Output of a DFT surrogate for materials that may not exist

Calculations on C15 Rh₂Sr(111) with an ML model of the study of adsorption in HSE06 (starting from r²SCAN's structures) yield a HSE06 adsorption energy of OH of -1.24 eV.
Calculations on monoclinic AgCu₂Zr(023) [P2, #3] with an ML model of the study of adsorption in HSE06+D4 (starting from r²SCAN's structures) yield a HSE06-D4 E_ad of N of -1.89 eV.
Calculations on a-Sc₄₇Mg₂₇Si₁₀Sb₁₆ (at.%) with ML-r²SCAN+rVV10 (remark: a learned potential made the glass) yield an elastic modulus (E) of 68 GPa.
With ML-r2SCAN meta-GGA, we obtain for monoclinic Cd₃S₂Te [Cc, #9] a r2SCAN-BTE orientationally averaged lattice thermal conductivity at 300 K in the isotopically pure limit of 4.3 W m⁻¹ K⁻¹.
With ML-r²SCAN with HSE06 band edges, we obtain for Mo on Zn's site in Zn2Ge2AsP3 [C2] (in the growth that favours it most) (remark: further charges may be stable) an energy of defect formation with the Fermi level at the gap centre of 2.82 eV.
Calculations on tetragonal CuFePd₂ [I4/mmm, #139] with ML-r2SCAN meta-GGA yield a rigidity modulus of 65 GPa.
With ML-r2SCAN meta-GGA, we obtain for tetragonal CaLa₂Mo₃Si₆W₃(001) [I4̄m2, #119] a work function of 2.28 eV.
Calculations on orthorhombic CdGePd₂S₄ [Pmn2₁, #31] with ML-r2SCAN meta-GGA yield an effective mass of electrons of 0.82 mₑ.
With ML-r2SCAN meta-GGA, we obtain for Ca3Zn3Mo2O12 [P-1] a static dielectric constant ε_0 of 24.8.
Calculations on melt-quenched amorphous Si₀.₈₄Y₀.₁₆O₀.₇₃N₀.₇₉ with ML-r²SCAN+rVV10 (remark: a learned potential made the glass) yield an E_form of -2.05 eV/atom.
Calculations on a Zr₃Ir/BP(110) stack with ML-r²SCAN with HSE06 band edges (remark: this method failed a lab check) yield a φ_Bn of 1.17 eV.
With an ML model of a dielectric-dependent hybrid+SOC, we obtain for the β-Al₀.₅In₀.₂₅Ga₁.₂₅O₃–β-AlGaO₃ heterointerface on β-Al₀.₇₅Ga₁.₂₅O₃(2̄01) (remark: this method failed a lab check) a valence band lineup (first layer measured from the second layer) of 0.42 eV.